Calculated results with some random noise added

wurtzite ZnO (P63mc), Na_Zn-V_O complex by approximate HSE06 (remark: a level of Na_Zn may be missing) => binding energy (positive if they attract) (Na_Zn(-1) + v_O(+2) → Na_Zn–v_O(+1)) 1.14 eV
HfO2, In on interstitial sites [+3], polar orthorhombic by approximate r2SCAN (remark: r2SCAN's barrier changed by +0.53 eV from the smaller supercell to the larger, so it may not be converged in the cell's size) => migration energy (along [0 0 1]) 2.48 eV
AlN (P63mc), Co interstitial carrying total charge +1, wurtzite, unpaired electrons: 2 by approximate r2SCAN => migration barrier (within the (0 0 1) plane) 1.65 eV
BN, interstitial Si atom carrying total charge 0, hexagonal, unpaired electrons: 2 by approximate r2SCAN => energy barrier for diffusion (excluding formation) (within the (0 0 1) plane) 0.37 eV
3C-SiC, Co_i carrying total charge 0, unpaired electrons: 1 by approximate HSE06 => activation energy for migration (in all three dimensions) 2.25 eV
bixbyite In2O3, 1NN complex of a vacancy on the In sublattice with substitutional Hf on the In site by approximate HSE06 (remark: Hf_In–v_In(+2) can rearrange into a lower defect; the host may rearrange around Hf_In–v_In(+2); the host may rearrange around Hf_In–v_In(+1)) => position of the +2/+1 level above the VBM 0.56 eV
HfZrO4 (Pc), migration of interstitial bromine, ordered ferroelectric, charge -1 by approximate HSE06 (remark: In r2SCAN a form with the displaced host atom further from the guest, or the host further rearranged, lies up to 0.6 eV below the lowest compact form) => hopping barrier for long-range diffusion (along [1 0 0]) 0.99 eV
α-quartz SiO2, complex of interstitial F and Al on the Si sublattice at nearest-neighbour separation by approximate HSE06 (remark: Al_Si–F_i(0) can rearrange into a lower defect; Al_Si–F_i can rearrange into a lower defect; F_i can rearrange into a lower defect) => charge-conserving binding energy for Al_Si(0) + F_i(0) → Al_Si–F_i(0) 1.44 eV